| crystal | symmetry | case | theory | remark | result |
|---|---|---|---|---|---|
| orthorhombic ZnNiAs | Pnma | - | ML-DFT (r2SCAN) | - | plasma energy ħω_p 4.42 eV |
| a-Si–Mg–Al–O (24.1 at.% Si, 6.6 at.% Mg, 5.8 at.% Al and 63.5 at.% O) | - | - | ML-DFT (r2SCAN) | a learned potential made the glass | energy of formation -2.95 eV atom⁻¹ |
| monoclinic AgLiCl2 | P2_1 | - | ML-DFT (r2SCAN) | - | clamped-ion dielectric permittivity ε(∞) 3.29 |
| interface between crystalline Mo3YN4 and amorphous Al2O3 | - | - | ML-DFT (r2SCAN) | a learned potential made the glass; this method failed a lab check | gate electrode EWF 3.46 eV |
| tetragonal Ga2AgPSe2 | I-4m2 | at 300 K | ML-DFT (r2SCAN) | - | isotope-pure lattice thermal conductivity (LTC) 1.83 W/mK |
| rhombohedral Na2SbAsO6(11-20) surface | R3 | - | ML-r²SCAN+rVV10 | - | γ_surf 1.19 J/m^2 |
| orthorhombic Ta3La3Si2 | Cmcm | - | ML-DFT (r2SCAN) | - | plasma energy ħω_p 2.19 eV |
| film of Rh(111) on wurtzite-type AlN(11−20) | - | - | ML-r²SCAN+rVV10 with HSE06 band edges | - | Ec − EF at the interface 3.30 eV |
| tetragonal Nb2Mn3O8(121) surface | I4_1/a | - | ML-r²SCAN+U | - | ionization energy 5.73 eV |
| monoclinic Ag18Cu3ScY2 | C2/m | - | ML-DFT (r2SCAN) | - | plasma energy ħω_p 4.41 eV |
| rhombohedral IrCaBa3O6 | R-3c | - | ML-hybrid DFT (HSE06) | - | clamped-ion dielectric permittivity ε(∞) 4.37 |
| hexagonal Co4NdB | P6/mmm | - | ML-DFT (r2SCAN) | - | bulk elastic modulus 155 GPa |
| Ga3N2S | C2/m | (001) surface | ML-r²SCAN+rVV10 | - | γ_surf 0.27 J/m^2 |
| film of Nb(110) on K-terminated cubic perovskite-type KMgF3(001) | - | - | ML-r²SCAN+rVV10 | this method failed a lab check | interface separation energy 0.32 J/m^2 |
| film of Na(110) on ilmenite-type MgTiO3(0001) | - | - | ML-r²SCAN+rVV10 with HSE06 band edges | - | Ec − EF at the interface 0.59 eV |
| cubic ZrBaO3(110) surface | Pm-3m | - | ML-DFT (r2SCAN) | - | ionization energy 6.04 eV |